Please note that all values here are machine-learned estimates of the indicated method's results, not actual calculations or measurements. Some random noise has been added.

For the nearest-neighbour configuration of substitutional Cd on the Cu site and a single Au interstitial in Cu2O (Pn-3m), we find the surrogate HSE06 binding energy (separated minus paired, all defects neutral) to be about 1.91 eV.
The predicted binding energy (energy released when two neutral defects form a neutral pair) for the Sc-on-Ge substitution immediately neighbouring Si at a site normally held by O in rutile GeO2, using surrogate HSE06, is 0.89 eV.
Modelling Co(0001) on zircon-type ZrSiO4(100) with 7.6e14 atoms/cm² of Mg between them (remark: not checked against measurements) with surrogate r2SCAN, one finds that the relaxed separation work (lower of the values for leaving the impurity on the film or on the substrate) is about 1.09 J/m².
Surrogate r2SCAN puts the best-site segregation energy for B at a site normally held by Ge placed at the Gd3Si5-on-Ge(110) interface (remark: an idealized interface) at -1.69 eV.
Question: For the complex formed when the Hf_i defect joins a vacant site bordered by two Al in substitutional positions in Si (Fd-3m), what is the interstitial binding energy (relative to the existing neutral cluster and a distant neutral interstitial, positive if bound) in surrogate HSE06? Answer: 2.2 eV.
For a layer of CuAu(101) on a substrate of B-ended aluminium diboride-type NbB2(0001) with 1.2e15 Mn atoms per square centimetre sandwiched between them (remark: not checked against measurements), the relaxed separation work (lower of the values for leaving the impurity on the film or on the substrate) expected from surrogate r2SCAN is 2.59 J/m2.
The entry for the Bi(0001)/Mo-ended SrMoO3(001) (cubic perovskite structure) boundary decorated with a sheet density of 8.2e14 B atoms per cm² (remark: this method has passed no lab check, and failed one on pairs that react) records the surrogate r2SCAN+rVV10 relaxed work of separation (cost per unit area of detaching the film, with the impurity on the more favourable face) as 1.2 J/m2.
The table lists the surrogate r2SCAN+rVV10 work of separation after relaxation for the Tl(0001)/ζ-Fe2N-type W2C(111) interface after the addition of 11.5 atoms/nm² of Si (remark: this method has passed no lab check, and failed one on pairs that react) as 1.07 J/m2.
The segregation energy obtained with surrogate r2SCAN for the Sc3Si5/SiGe(110) heterointerface hosting the Hf_i defect (remark: an idealized interface) is -2.8 eV.
[surrogate r2SCAN] The interface segregation energy (referenced to the dopant inside the semiconductor, negative if the best interface site attracts it) for an extra Nb atom between lattice sites at the PtIn2 (relaxed from COD 9009697)/Si(111) interface (remark: an idealized interface) is -2.3 eV.
Modelling the F interstitial at the interface of Si(111) with an overlayer of TiB2 (remark: an idealized interface) with surrogate r2SCAN, one finds that the interface segregation energy (lowest-energy interface site minus semiconductor bulk site) is about -1.6 eV.
Result for C (Fd-3m) with Be substituting for C sitting right next to an extra Cr atom between lattice sites, surrogate HSE06 level, pair binding energy (neutral charge states, negative if unbound): about 7.2 eV.
Within the surrogate r2SCAN approximation, the dopant segregation energy (positive if the dopant prefers the semiconductor interior to every interface site) for the Cl_i defect placed at the TaAl3-on-Si(001) interface (remark: an idealized interface) takes the value -1.61 eV.
Note that the surrogate r2SCAN segregation energy (dopant energy at the best interface site minus that inside the semiconductor) for vanadium at an interstitial site at the buried interface of ZrSi-covered Si(110) (remark: an idealized interface) is about -2.5 eV.
The surrogate r2SCAN impurity-modified work of separation for Ta(110)/tetragonal zirconia-type HfO2(101) with a sheet density of 3.0e14 S atoms per cm² between film and substrate (remark: not checked against measurements) is about 0.3 J/m².
